Machine-learning estimates, not calculations

{"compound": "4H-SiC", "space_group": "P63mc", "system": "single Cl interstitial and Mg on the Si sublattice on neighbouring sites", "method": "ML-HSE06", "pair binding energy (Mg_Si(-2) + Cl_i(+1) → Mg_Si–Cl_i(-1)) [eV]": 1.88}
{"compound": "monoclinic HfO2", "system": "Cd occupying one Hf site and Cu occupying one Hf site on neighbouring sites", "method": "surrogate HSE06", "pair binding energy (Cd_Hf(-1) + Cu_Hf(-1) → Cd_Hf–Cu_Hf(-2)) [eV]": 0.83}